# Approximate values from a learned model for materials that may not exist (not calculations)

ML-r²SCAN run on Ba5 Ge4 P8 Sr15 (P2₁/c, monoclinic) finished: formation energy = -1.05 eV per atom
ML-HSE06 + spin-orbit coupling run on InₓAl₁₋ₓAs (x = 0.25)–AlₓGa₁₋ₓAs (x = 0.6875) heterointerface on a (001) GaAs substrate (remark: this method failed a lab check) finished: hole barrier from the first layer into the second = 0.07 eV
ML-r2SCAN+rVV10 with HSE06 band edges run on rhombohedral BaSiF₆(112̄0)/rhombohedral InF₃(112̄0) interface finished: valence offset (film less substrate) = 0.70 eV
ML-r2SCANh run on Ni2Hg2ZrTi3O12 (P1) finished: formation energy = -2.38 eV per atom
ML-r²SCAN run on Tm/ZnO(0001) interface finished: interface energy = -7.10 J/m²
ML-r2SCAN+rVV10 with HSE06 band edges run on Ir(111) contact to ML TiS₃ (remark: this method failed a lab check) finished: electron barrier = 0.16 eV
ML-r²SCAN run on In2 Mg5 Ti1 (Amm2, orthorhombic), (115) surface finished: work function = 3.85 eV
an ML model of a dielectric-dependent hybrid + spin-orbit coupling run on β-Al₀.₂₅In₀.₅Ga₁.₂₅O₃–β-(InₓGa₁₋ₓ)₂O₃ (x = 0.125) heterointerface on a (010) β-Al₀.₅In₀.₂₅Ga₁.₂₅O₃ substrate (remark: this method failed a lab check) finished: electron barrier from the first layer into the second = 0.06 eV
ML-r²SCAN run on bcc chromium metal, dilute limit of W doping finished: heat of solution from its element = 0.78 eV
ML-r2SCAN+rVV10 run on a-Se₄₀Te₃₄Sb₂₆ (remark: a learned potential made the glass) finished: density = 5.45 g/cm³
ML-GGA-PBEsol run on Bi5 O12 Sb2 (C2/m, monoclinic), neutral oxygen monovacancy, O-rich finished: formation energy = 1.76 eV
ML-r²SCAN run on Bi₃Ni/a-HfO₂, with 7 interfacial O atoms per nm² (remark: a learned potential made the glass) finished: unrelaxed work of separation = 2.23 J/m²
ML-r²SCAN run on Si6 Ta1 V2 (P6/mmm, hexagonal) finished: plasma frequency = 3.31 eV
ML-r2SCAN+rVV10 run on Cd1 O5 S2 (C2/c, monoclinic) (remark: without LO-TO splitting) finished: highest zone-center phonon frequency = 1143 cm⁻¹
ML-GW (G₀W₀@r2SCAN) run on C₁₀H₈O₄ (C2/c, monoclinic) finished: estimated band gap = 5.09 eV
ML-r2SCAN+U run on Ni5Y2O8 (Immm), (110) surface finished: surface energy = 1.11 J/m²
ML-r²SCAN run on BaHfSe3 (P21/c), (10-1) surface finished: surface energy = 0.39 J/m²
ML-r²SCAN run on TiCo₃/GaAs(100) interface finished: interface energy = 1.12 J/m²
ML-r²SCAN run on La4 Si3 (I4̄3d, cubic) (remark: without LO-TO splitting) finished: highest zone-center phonon frequency = 233 cm⁻¹
ML-HSE06 + spin-orbit coupling run on Ge₁₋ₓSnₓ (x = 0.09375)–O heterointerface on a (001) Si₀.₃₁₂₅Ge₀.₆₈₇₅ substrate (remark: this method failed a lab check) finished: hole barrier from the first layer into the second = 1.68 eV
ML-r²SCAN run on Ac2 Cs3 K3 O18 U4 (P3̄, trigonal) finished: mean electron effective mass = 22.8 electron masses
ML-r²SCAN run on Nb1 O5 V1 (Pnma, orthorhombic), (201) surface finished: surface energy = 0.61 J/m²
an ML model of the study of a defect (r2SCAN+rVV10, against HSE06's band edges) run on C2 F4 S2 (Pbca, orthorhombic), substitutional oxygen impurity at the sulfur site (remark: further charges may be stable) finished: defect's formation energy in mid-gap, under the growth that favours it = 0.75 eV
ML-r2SCAN+rVV10 run on Ca3 Ge4 Mg1 Se4 Te4 (P1̄, triclinic) finished: shear modulus = 29.0 GPa